- Zn2MnZrO6 [P21/c], at 300 K: ML-r2SCAN+U lattice thermal conductivity κ_pure of isotopically pure material 3.20 W/(m K)
- MnFeSi4O10 [P21212], at 300 K: ML-r2SCAN+U lattice thermal conductivity κ_pure of isotopically pure material 2.19 W/(m K)
- La3NdO6 [Ia-3, No. 206], at 300 K: ML-DFT-r2SCAN lattice thermal conductivity κ_pure of isotopically pure material 6.2 W/(m K)
- NaGaTeS [P3_1, No. 144]: ML-r2SCAN+rVV10 κL (avg., isotopically pure, 300 K, r2SCAN-BTE) 1.01 W/(m K)
- KHf2Sc2AgS8 [P1, No. 1], temperature: 300: ML-DFT-r2SCAN κL (avg., isotopically pure, 300 K, r2SCAN-BTE) 1.23 W/(m K)
- Na3SrTaS5 [Fdd2, No. 43]: ML-DFT-r2SCAN κL (avg., isotopically pure, 300 K, r2SCAN-BTE) 0.80 W/(m K)
- ScAlSe3 [R3m, No. 160], temperature: 300: ML-r2SCAN+rVV10 κL (avg., isotopically pure, 300 K, r2SCAN-BTE) 13.0 W/(m K)
- Bi2NiO4 [P4/ncc, No. 130], at 300 K: ML-DFT-r2SCAN lattice thermal conductivity κ_pure of isotopically pure material 3.4 W/(m K)
- AuY3O6 [P-1, No. 2], at 300 K: ML-DFT-r2SCAN lattice thermal conductivity κ_pure of isotopically pure material 8.1 W/(m K)
- ZnBe7O8 [P-4m2, No. 115], at 300 K: ML-DFT-r2SCAN lattice thermal conductivity κ_pure of isotopically pure material 74 W/(m K)
- MgB4O7 [Pmn21], at 300 K: ML-r2SCAN+U+rVV10 lattice thermal conductivity κ_pure of isotopically pure material 18.1 W/(m K)
- ordered Cd0.2Zn0.8Te [I-4m2, No. 119], at 300 K: ML-DFT-r2SCAN lattice thermal conductivity κ_pure of isotopically pure material 6.9 W/(m K)
- ZnC4N2H14Br4 [P21/c], temperature: 300: ML-DFT-r2SCAN κL (avg., isotopically pure, 300 K, r2SCAN-BTE) 0.78 W/(m K)
- CoCN2 [Cmc2_1, No. 36], temperature: 300: ML-DFT-r2SCAN κL (avg., isotopically pure, 300 K, r2SCAN-BTE) 8.2 W/(m K)
- Na6Np2Hg3PbS12 [F222], at 300 K: ML-r2SCAN+rVV10 lattice thermal conductivity κ_pure of isotopically pure material 0.65 W/(m K)
- YZr14Co3O35 [P3_2, No. 145], at 300 K: ML-DFT-r2SCAN lattice thermal conductivity κ_pure of isotopically pure material 3.03 W/(m K)
- C4H4FN3O [P21/c], at 300 K: ML-r2SCAN+rVV10 lattice thermal conductivity κ_pure of isotopically pure material 1.98 W/(m K)
- GeTaN3 [R-3, No. 148]: ML-DFT-r2SCAN κL (avg., isotopically pure, 300 K, r2SCAN-BTE) 13.1 W/(m K)
- CdCl2 [P4_2/mnm, No. 136], temperature: 300: ML-DFT-r2SCAN κL (avg., isotopically pure, 300 K, r2SCAN-BTE) 2.20 W/(m K)
- MgZnGa3SeS4 [Pca2_1, No. 29]: ML-r2SCAN+rVV10 κL (avg., isotopically pure, 300 K, r2SCAN-BTE) 9.4 W/(m K)
- Ge2PtSiTeS3 [Cm, No. 8]: ML-DFT-r2SCAN κL (avg., isotopically pure, 300 K, r2SCAN-BTE) 5.0 W/(m K)
- GaIn2N3 [Cm, No. 8], at 300 K: ML-DFT-r2SCAN lattice thermal conductivity κ_pure of isotopically pure material 65 W/(m K)
- Ca7CoZr12O32 [Cm, No. 8], at 300 K: ML-DFT-r2SCAN lattice thermal conductivity κ_pure of isotopically pure material 4.5 W/(m K)
- Na2SiS3 [C222]: ML-DFT-r2SCAN κL (avg., isotopically pure, 300 K, r2SCAN-BTE) 0.81 W/(m K)
- Ca3Mg3Te2O12 [P1]: ML-DFT-r2SCAN κL (avg., isotopically pure, 300 K, r2SCAN-BTE) 4.4 W/(m K)
- Ca3Ta6Si4O26 [P-62m, No. 189], at 300 K: ML-DFT-r2SCAN lattice thermal conductivity κ_pure of isotopically pure material 1.66 W/(m K)
- ordered Al0.25Ga0.75P [P2/m, No. 10], at 300 K: ML-r2SCAN+rVV10 lattice thermal conductivity κ_pure of isotopically pure material 49 W/(m K)
- HgCV4O12 [C2/c, No. 15], at 300 K: ML-r2SCAN+U lattice thermal conductivity κ_pure of isotopically pure material 1.25 W/(m K)
- Rb2Sc2As7I9 [P1, No. 1]: ML-DFT-r2SCAN κL (avg., isotopically pure, 300 K, r2SCAN-BTE) 0.254 W/(m K)
- SrZn2O3 [Immm, No. 71], at 300 K: ML-DFT-r2SCAN lattice thermal conductivity κ_pure of isotopically pure material 4.5 W/(m K)
- PbSO3 [P2_1/m, No. 11], at 300 K: ML-r2SCAN+U lattice thermal conductivity κ_pure of isotopically pure material 0.98 W/(m K)
- Sr2NH [R-3m, No. 166]: ML-r2SCAN+rVV10 κL (avg., isotopically pure, 300 K, r2SCAN-BTE) 6.8 W/(m K)